Predictions of a model fitted to DFT for known or invented materials

rhombohedral MoS₂(0001) covered by Pt(110) | ML-r²SCAN+rVV10 with HSE06 band edges (remark: this method failed a lab check) | electron Schottky barrier: 0.68 eV
GaPO₄(0001) covered by In(101) | ML-r²SCAN+rVV10 with HSE06 band edges (remark: this method failed a lab check) | electron Schottky barrier: 2.47 eV
Bi₂O₂Se(101) covered by V(110), fit 2 | ML-r²SCAN+rVV10 with HSE06 band edges (remark: this method failed a lab check) | electron Schottky barrier: -0.71 eV
I41md NbP(001) on Pnma SrZrO3(010) | ML-r²SCAN+rVV10 with HSE06 band edges (remark: this method failed a lab check) | electron Schottky barrier: 1.29 eV
P6/mmm HfB2(0001) on Pbcn AlTaO4(010) | ML-r²SCAN+rVV10 with HSE06 band edges (remark: this method failed a lab check) | electron Schottky barrier: 0.43 eV
Pm-3m ZrIr3(110) on Fd-3m Si(110) | ML-r²SCAN+rVV10 with HSE06 band edges (remark: this method failed a lab check) | electron Schottky barrier: 0.64 eV
hexagonal MoTe₂(0001) covered by CoGa₃(100) | ML-r²SCAN+rVV10 with HSE06 band edges (remark: this method failed a lab check) | electron Schottky barrier: 0.39 eV
AlP(110) covered by VN(100) | ML-r²SCAN+rVV10 with HSE06 band edges (remark: this method failed a lab check) | electron Schottky barrier: 0.82 eV
BaZrO₃(100) covered by PrHg(111) | ML-r²SCAN+rVV10 with HSE06 band edges (remark: this method failed a lab check; 4f levels left out) | electron Schottky barrier: 0.35 eV
ZnF₂(100) covered by IrO₂(100), fit 2 | ML-r²SCAN+rVV10 with HSE06 band edges (remark: this method failed a lab check) | electron Schottky barrier: 2.11 eV
MgS₂O₅(001) (Pbcn) covered by Ta₂Te₃(201̄) | ML-r²SCAN+rVV10 with HSE06 band edges (remark: this method failed a lab check) | electron Schottky barrier: 2.77 eV
MgF₂(100) covered by Ca(100) | ML-r²SCAN+rVV10 with HSE06 band edges (remark: this method failed a lab check) | electron Schottky barrier: 1.43 eV
CuInSe₂(101) covered by NbTe₄(100) | ML-r²SCAN+rVV10 with HSE06 band edges (remark: this method failed a lab check) | electron Schottky barrier: 0.13 eV
ZnSe₂(100) covered by NdS(100) | ML-r²SCAN+rVV10 with HSE06 band edges (remark: this method failed a lab check; 4f levels left out) | electron Schottky barrier: 0.76 eV
BaAu₂O₄(110) covered by WN(0001) | ML-r²SCAN+rVV10 with HSE06 band edges (remark: this method failed a lab check) | electron Schottky barrier: 1.28 eV
Pa-3 PdAs2(110) on P42/nmc Zn3P2(101) | ML-r²SCAN+rVV10 with HSE06 band edges (remark: this method failed a lab check) | electron Schottky barrier: 0.85 eV
P6/mmm YSi2(10-10) on P21/c BaO2H2(001) | ML-r²SCAN+rVV10 with HSE06 band edges (remark: this method failed a lab check) | electron Schottky barrier: 2.78 eV
Cu₂MgSiSe₄(010) covered by TaSb₂(001) | ML-r²SCAN+rVV10 with HSE06 band edges (remark: this method failed a lab check) | electron Schottky barrier: 0.94 eV
CaMg₂Sb₂(0001) covered by BaMoO₃(111) | ML-r²SCAN+rVV10 with HSE06 band edges (remark: this method failed a lab check) | electron Schottky barrier: 0.66 eV
cubic C(100) covered by InBi(001) | ML-r²SCAN+rVV10 with HSE06 band edges (remark: this method failed a lab check) | electron Schottky barrier: 4.23 eV
Fd-3m Pd13Te3(110) on R-3 ZnTiO3(0001) | ML-r²SCAN+rVV10 with HSE06 band edges (remark: this method failed a lab check) | electron Schottky barrier: 1.93 eV
Ca₄P₂O(001) covered by Pd(110) | ML-r²SCAN+rVV10 with HSE06 band edges (remark: this method failed a lab check) | electron Schottky barrier: 0.81 eV
Pm-3n Nb3Sn(111) on Cmc21 Si2N2O(010) | ML-r²SCAN+rVV10 with HSE06 band edges (remark: this method failed a lab check) | electron Schottky barrier: 3.74 eV
CaGa₂As₂(112̄0) covered by Pd₂B(101) | ML-r²SCAN+rVV10 with HSE06 band edges (remark: this method failed a lab check) | electron Schottky barrier: 0.86 eV